fcc Cu(100) grown on tetragonal LaCuOSe(100); ML-r2SCAN+rVV10 (remark: this method failed a lab check); interfacial work of separation 1.31 J/m²
P3221 SiO2(10-10) on C2/m MgV2O6(001); ML-r2SCAN+rVV10 (remark: this method failed a lab check); interfacial work of separation 2.30 J/m²